monoclinic BaMoO₆Se in P2₁/c, No. 14, Co_Ba, under the most favorable growth conditions for the defect by ML-r2SCAN with HSE06 band edges (remark: further charges may be stable) → defect formation energy of the +1 charge state for EF at the valence band edge 0.14 eV
orthorhombic YF₃ (yttrium fluoride) in Pnma, No. 62, O_F, under the most favorable growth conditions for the defect by ML-r2SCAN with HSE06 band edges (remark: further charges may be stable) → defect formation energy of the +1 charge state for EF at the valence band edge -0.42 eV
orthorhombic magnesium phosphide MgP₂ in Pna2₁, No. 33, O_P, under the most favorable growth conditions for the defect by ML-r2SCAN with HSE06 band edges (remark: further charges may be stable) → defect formation energy of the +1 charge state for EF at the valence band edge 1.92 eV
Sc3Al5O12 in Ia-3d, Sc vacancy, in the growth that favours it most by ML-r2SCAN with HSE06 band edges (remark: further charges may be stable) → defect formation energy of the +1 charge state for EF at the valence band edge 5.14 eV
monoclinic calcium zinc oxide CaZn₃O₄ in Cm, No. 8, Hᵢ, under the most favorable growth conditions for the defect by ML-r2SCAN with HSE06 band edges (remark: further charges may be stable) → defect formation energy of the +1 charge state for EF at the valence band edge -1.69 eV
rhombohedral Ba₂MgB₂O₆ in R3̄m, No. 166, La_Ba, under the most favorable growth conditions for the defect by ML-r2SCAN with HSE06 band edges (remark: further charges may be stable) → defect formation energy of the +1 charge state for EF at the valence band edge -3.38 eV
tetragonal cadmium beryllium telluride CdBeTe₂ in I422, No. 97, Y_Cd, under the most favorable growth conditions for the defect by ML-r2SCAN+rVV10 with HSE06 band edges (remark: further charges may be stable) → defect formation energy of the +1 charge state for EF at the valence band edge 0.52 eV
tetragonal cesium beryllium chloride Cs₃BeCl₅ in I4/mcm, No. 140, Ga_Cl, under the most favorable growth conditions for the defect by ML-r2SCAN+rVV10 with HSE06 band edges (remark: further charges may be stable) → defect formation energy of the +1 charge state for EF at the valence band edge -0.25 eV
orthorhombic Al₃LiGeSb₂ in Imm2, No. 44, V_Sb, under the most favorable growth conditions for the defect by ML-r2SCAN with HSE06 band edges (remark: further charges may be stable) → defect formation energy of the +1 charge state for EF at the valence band edge 2.10 eV
orthorhombic Cs₂S₃ (dicesium trisulfide) in Cmc2₁, No. 36, Hᵢ, under the most favorable growth conditions for the defect by ML-r2SCAN+rVV10 with HSE06 band edges (remark: further charges may be stable) → defect formation energy of the +1 charge state for EF at the valence band edge 0.31 eV
tetragonal ZnGa₂Te₄ (zinc gallium telluride) in I4̄, No. 82, Teᵢ, under the most favorable growth conditions for the defect by ML-r2SCAN+rVV10 with HSE06 band edges (remark: further charges may be stable) → defect formation energy of the +1 charge state for EF at the valence band edge 1.94 eV
Zn2Si2As3P in C2, N on P's site, in the growth that favours it most by ML-r2SCAN with HSE06 band edges (remark: further charges may be stable) → defect formation energy of the +1 charge state for EF at the valence band edge 2.36 eV